Read every value below as a machine-learned estimate of what the stated method would give, not as a calculation or measurement. Some random noise has been added.

According to ML-DFT (r2SCAN), the relaxed work of separation (cost per unit area of detaching the film, with the impurity on the more favourable face) for Cu(111) in contact with rock salt-structured ZrN(110) across an interface containing sulfur at an areal density of 6.8 nm^-2 (remark: not checked against measurements) equals about 1.34 J/m².
The table lists the ML-r2SCAN+rVV10 relaxed film-substrate work of separation for an interface holding hydrogen at an areal density of 12.9 nm^-2 between Sb(0001) and TaN-terminated TaN(11-21) (ε-TaN type) (remark: this method has passed no lab check, and failed one on pairs that react) as 0.47 J/m².
For an interface holding nitrogen at a dose of 9.7e14 cm^-2 between Mo(110) and X1 oxyorthosilicate-structured La2SiO5(-101) (remark: not checked against measurements), the ML-DFT (r2SCAN) relaxed adhesion energy (work per area to split the interface, minimized over which surface keeps the impurity) is 0.5 J/m².
For reference, the ML-DFT (r2SCAN) work of separation for the interface between Nb(110) and TiO2-terminated cubic perovskite-structured BaTiO3(001) containing 0.42 ML of boron (remark: not checked against measurements) is 2.52 J/m².
We report the ML-r2SCAN+rVV10 interfacial work of separation (both surfaces relaxed, impurity retained by the one that binds it more strongly) for the In(101)/zircon-structured HfSiO4(101) boundary decorated with an amount of sulfur equivalent to 0.25 ML (remark: this method failed a lab check: a work of adhesion's change between two substrates) as 1.09 J/m².
In this work, the impurity-modified work of separation for a film of Sb(0001) on B-terminated aluminium diboride-structured HfB2(0001) with fluorine at an areal density of 6.9 nm^-2 at the interface (remark: this method has passed no lab check, and failed one on pairs that react) at the ML-r2SCAN+rVV10 level is 0.9 J/m².
The ML-DFT (r2SCAN) data give the separation energy per unit area (after relaxation, impurity kept on the side that minimizes the energy) for a film of Au(001) on Si-terminated FeSi-structured CoSi(111) with 3.8e14 boron atoms per square centimetre at the interface (remark: not checked against measurements) as about 2.6 J/m².
The table lists the ML-r2SCAN+rVV10 relaxed work of separation for Ag(001) on W-terminated tungsten carbide-structured WC(0001) with nitrogen at 6.8 atoms per nm² trapped beneath the film (remark: this method has passed no lab check, and failed one on pairs that react) as about 1.81 J/m².
If you need the relaxed interfacial work of separation for Co(0001) deposited over a sheet density of 3.1e14 titanium atoms per cm² on Ti-terminated tetragonal perovskite-structured PbTiO3(100) (remark: not checked against measurements), ML-DFT (r2SCAN) gives about 2.6 J/m².
